Approximate values: calculated results with some random noise added.

In approximate r2SCAN+rVV10 with HSE06 band edges, the conduction band step from the bottom layer to the top layer associated with monolayer BiITe stacked on monolayer WSeS is about -0.4 eV.
For monolayer Mo0.5W0.5Se2 stacked on monolayer BiITe, we find the approximate r2SCAN+rVV10 with HSE06 band edges conduction band step from the bottom layer to the top layer to be 1.03 eV.
Within the approximate r2SCAN+rVV10 with HSE06 band edges approximation, the conduction band step from the bottom layer to the top layer for monolayer WSeTe stacked on monolayer PtTeSe (remark: unreliable, as it has next to no gap) takes the value 1.5 eV.
The approximate r2SCAN+rVV10 with HSE06 band edges conduction band step from the bottom layer to the top layer for monolayer GeI2 stacked on monolayer BiITe is about 0.83 eV.
If approximate r2SCAN+rVV10 with HSE06 band edges is used for WSi2N4 on phosphorene, the resulting conduction band step from the bottom layer to the top layer is about 0.7 eV.
Using approximate r2SCAN+rVV10 with HSE06 band edges, we find that the conduction band step from the bottom layer to the top layer for monolayer WSeS stacked on monolayer ZrS2 is 0.55 eV.
In this work, the conduction band step from the bottom layer to the top layer for monolayer MoTeS stacked on monolayer MoTe2 at the approximate r2SCAN+rVV10 with HSE06 band edges level is -1.10 eV.
Question: For monolayer MoSe2 stacked on monolayer BiTeCl, what is the conduction band step from the bottom layer to the top layer in approximate r2SCAN+rVV10 with HSE06 band edges? Answer: about 1.60 eV.
The approximate r2SCAN+rVV10 with HSE06 band edges functional places the conduction band step from the bottom layer to the top layer for monolayer AlOCl stacked on monolayer TeO2 at about 1.4 eV.
If approximate r2SCAN+rVV10 with HSE06 band edges is used for monolayer Ca(OH)2 stacked on monolayer GeSe, the resulting conduction band step from the bottom layer to the top layer is about 2.2 eV.
Here the conduction band step from the bottom layer to the top layer for LaOBr on WSSe is given by approximate r2SCAN+rVV10 with HSE06 band edges as about 0.60 eV.
In approximate r2SCAN+rVV10 with HSE06 band edges, the conduction band step from the bottom layer to the top layer associated with monolayer Mo0.75W0.25Se2 stacked on monolayer MoTeSe is 0.15 eV.
For monolayer MoS2 stacked on monolayer HfSeS, the approximate r2SCAN+rVV10 with HSE06 band edges conduction band step from the bottom layer to the top layer is 0.43 eV.
Approximate r2SCAN+rVV10 with HSE06 band edges predicts the conduction band step from the bottom layer to the top layer for HfSe3 on ZrS2 to be about 0.3 eV.
For the conduction band step from the bottom layer to the top layer of monolayer MoTe2 stacked on monolayer GaS, approximate r2SCAN+rVV10 with HSE06 band edges yields -0.64 eV.
